compound, space group, case, theory, remark, result
interface of GaAs0.125P0.625Sb0.25 with AlAs1−xSbx (x = 0.1875) (substrate: GaAs0.5P0.5(110)), -, -, ML-HSE06 + spin-orbit coupling, this method failed a lab check, conduction band offset ΔEc (positive if lower in GaAs0.125P0.625Sb0.25) -0.50 eV
KAuPaTe3, No. 63, -, "ML-HSE06, on the structure from r²SCAN+rVV10", -, ion-clamped dielectric constant from the HSE06 hybrid functional 7.44
O-terminated diamond(111)/PdCu interface, -, -, ML-r2SCAN meta-GGA, -, interface energy -1.08 J m-2
Pb3Zn, Pm-3m, (110) surface, ML-r2SCAN meta-GGA, -, vacuum work function 3.92 eV
F-43m CdS(110) on Fd-3m Ca2Nb2O7(110), -, -, ML-r²SCAN+rVV10, this method failed a lab check, interfacial work of separation 0.54 J m-2
Co2MnCa, No. 44, (110) face, ML-r2SCAN meta-GGA, -, surface formation energy 1.21 J m-2
F-terminated diamond(111)/Au2Ga interface, -, -, ML-r²SCAN with HSE06 band edges, this method failed a lab check, φBn 0.95 eV
Sc6As5Se, No. 160, (0001) face, ML-RPBE, -, ΔE_OH* (RPBE) -1.51 eV
RhSnF7, No. 52, (101) face, ML-r2SCAN meta-GGA, -, surface formation energy 0.49 J m-2
NiNb3S6, No. 182, -, ML-r2SCAN meta-GGA, -, shear modulus 62 GPa
CaRhAs2, No. 62, -, ML-r2SCAN meta-GGA, -, shear modulus 41.2 GPa
amorphous Si63Zr16Al13Hf8 oxide, -, -, ML-r2SCAN meta-GGA, a learned potential made the glass, ε(0) 6.54